Predictions of a model fitted to DFT for known or invented materials.

With ML-r2SCAN+rVV10 with HSE06 band edges, we obtain for I41/amd Mo2N(001) on R-3m Sb2Te3(0001) (remark: this method failed a lab check) an n-type Schottky barrier height of -0.27 eV. Calculations on zinc gallium telluride (100) with a PtTe(0001) overlayer with ML-r2SCAN+rVV10 with HSE06 band edges (remark: this method failed a lab check) yield an n-type Schottky barrier height of 0.70 eV. Calculations on lanthanum zirconate (110) with a titanium ditelluride (0001) overlayer with ML-r2SCAN+rVV10 with HSE06 band edges (remark: this method failed a lab check) yield an n-type Schottky barrier height of 3.84 eV. With ML-r2SCAN+rVV10 with HSE06 band edges, we obtain for indium fluoride (10-14) with a V6Si5(011) overlayer (remark: this method failed a lab check) an n-type Schottky barrier height of 0.73 eV. Calculations on KNdTe2(10-14) with a rhodium silicide (110) overlayer with ML-r2SCAN+rVV10 with HSE06 band edges (remark: this method failed a lab check; 4f levels left out) yield an n-type Schottky barrier height of 0.75 eV. With ML-r2SCAN+rVV10 with HSE06 band edges, we obtain for Fm-3m Al(100) on R-3m CsICl2(12-32) (remark: this method failed a lab check) an n-type Schottky barrier height of 1.56 eV. With ML-r2SCAN+rVV10 with HSE06 band edges, we obtain for Im-3m Li(100) on Ima2 Sr2In2O5(100) (remark: this method failed a lab check) an n-type Schottky barrier height of -0.04 eV. Calculations on lanthanum oxysulfide (01-11) with a copper(111) overlayer with ML-r2SCAN+rVV10 with HSE06 band edges (remark: this method failed a lab check) yield an n-type Schottky barrier height of 1.45 eV. With ML-r2SCAN+rVV10 with HSE06 band edges, we obtain for P63mc MoN(10-10) on P-3m1 ZrSe2(0001) (remark: this method failed a lab check) an n-type Schottky barrier height of 0.14 eV. Calculations on strontium oxide (100) with a scandium trialuminide (110) overlayer, coincidence cell 2 with ML-r2SCAN+rVV10 with HSE06 band edges (remark: this method failed a lab check) yield an n-type Schottky barrier height of 0.74 eV. Calculations on RbTmS2(0001) with a chromium tetraboride (001) overlayer with ML-r2SCAN+rVV10 with HSE06 band edges (remark: this method failed a lab check; 4f levels left out) yield an n-type Schottky barrier height of 2.93 eV. Calculations on germanium difluoride (101) with a Nb2Se(100) overlayer with ML-r2SCAN+rVV10 with HSE06 band edges (remark: this method failed a lab check) yield an n-type Schottky barrier height of 2.12 eV.